* CsV₃O₈ (cesium trivanadate) (P2₁/c): ML-r²SCAN, quasi-harmonic to first order average linear CTE at 300 K (r2SCAN) 15.1 10⁻⁶/K
* ScAlCS (P2₁/c): ML-r²SCAN, quasi-harmonic to first order average linear CTE at 300 K (r2SCAN) 6.5 10⁻⁶/K
* Bi3Se4 (C2/m): ML-r²SCAN, quasi-harmonic to first order average linear CTE at 300 K (r2SCAN) 19.6 10⁻⁶/K
* CaNiSi₃ (I4mm): ML-r²SCAN, quasi-harmonic to first order average linear CTE at 300 K (r2SCAN) 12.7 10⁻⁶/K
* Ti2Pt2Au (Cmcm): ML-r²SCAN, quasi-harmonic to first order average linear CTE at 300 K (r2SCAN) 10.5 10⁻⁶/K
* TiV₄Cr (P-4m2): ML-r²SCAN mean linear CTE at 300 K 8.4 10⁻⁶/K
* Au₃Rh (Pm-3n): ML-r²SCAN, quasi-harmonic to first order average linear CTE at 300 K (r2SCAN) 14.1 10⁻⁶/K
* Co₈RhSe₈ (Fm-3m): ML-r²SCAN mean linear CTE at 300 K 11.3 10⁻⁶/K
* ZrSc (P-6m2): ML-r²SCAN+rVV10, quasi-harmonic to first order average linear CTE at 300 K (r2SCAN) 7.9 10⁻⁶/K
* Ni₂FeS₃ (Imm2): ML-r²SCAN, quasi-harmonic to first order average linear CTE at 300 K (r2SCAN) 7.3 10⁻⁶/K
* pyrochlore dysprosium ruthenate: ML-r²SCAN mean linear CTE at 300 K 7.8 10⁻⁶/K
* NdNi₂Al₅ (Immm): ML-r²SCAN mean linear CTE at 300 K 10.7 10⁻⁶/K